Read every value below as a machine-learned estimate of what the stated method would give, not as a calculation or measurement. Some random noise has been added.

We report the ML-HSE06 total neutral-cluster binding energy for a vacant site bordered by one Sn and three Zn in substitutional positions in silicon as about 6.3 eV.
The ML-HSE06 result for the cumulative binding energy of the dopant-decorated vacancy S3PV in germanium (remark: all defects neutral) is about 8.14 eV.
Q: What is the ML-HSE06 binding energy (separated minus paired, all defects neutral) for a complex of La on the Si sublattice and substitutional Cl at nearest-neighbour separation in silicon? A: 3.71 eV.
In the ML-HSE06 description of the first-neighbour pair formed by W at a site normally held by Si and the Sr_Ge substitutional defect in SiGe, ordered as zinc blende (the real alloy is random) (remark: all defects neutral), the defect-defect binding energy is about 2.63 eV.
If you need the defect-defect binding energy for H at a site normally held by Ge and Co on the Ge sublattice side by side in SiGe, ordered as zinc blende (the real alloy is random) (remark: all defects neutral), ML-HSE06 gives 1.0 eV.
Based on ML-HSE06, the neutral-interstitial binding energy for an extra H atom between lattice sites attached to a cluster of one P substituted next to a vacancy in Ge (Fd-3m) is estimated at 1.9 eV.
In ML-HSE06, the defect-pair binding energy (all species neutral, positive for attraction) associated with a defect pair in Si with Nb at a site normally held by Si next to Li at an interstitial site is 0.8 eV.
Modelling Mo at a site normally held by Ge and La on the Ge sublattice side by side in germanium with ML-HSE06, one finds that the neutral-pair binding energy (positive when the pair is more stable than its separate neutral parts) is 1.9 eV.
Result for H on the Ge sublattice paired with one Re atom in place of a host Ge atom at nearest-neighbour distance in germanium, ML-HSE06 level, complex binding energy (sum of the two neutral formation energies minus that of the neutral pair): 1.5 eV.
What does ML-HSE06 give for the neutral-pair binding energy (positive when the pair is more stable than its separate neutral parts) of an interstitial Mn atom next to interstitial Co in Ge? 1.41 eV.
Within the ML-HSE06 approximation, the neutral binding energy (referenced to the two isolated neutral defects, positive if pairing is favoured) for La occupying one Si site next to C substituting for Si in SiGe, ordered as zinc blende (the real alloy is random) takes the value about 0.7 eV.
For reference, the ML-HSE06 vacancy-dopant cluster binding energy (amount by which the neutral cluster lies below all its isolated neutral parts) for the vacancy-centred As2SnV cluster in silicon is 4.45 eV.
ML-HSE06 neutral complex binding energy for the first-neighbour pair formed by substitutional In on the Si site and one Ru atom in place of a host Si atom in Si (Fd-3m): 0.4 eV.
For a complex of one Ta atom in an interstitial position and a single Al atom replacing Ge at nearest-neighbour separation in SiGe (F-43m), we find the ML-HSE06 pair binding energy (energy of the isolated neutral defects minus that of the neutral pair) to be about 1.6 eV.
In ML-HSE06, the capture energy (drop in energy on adding one neutral interstitial to the neutral cluster) associated with the Ti_i defect bound to a dopant-vacancy complex of composition Al3V in Si is 2.31 eV.
As for SiGe, ordered as zinc blende (the real alloy is random) with one Ga atom in place of a host Ge atom sitting right next to Sc at a site normally held by Ge, the neutral-state binding energy with ML-HSE06 comes out at 0.50 eV.
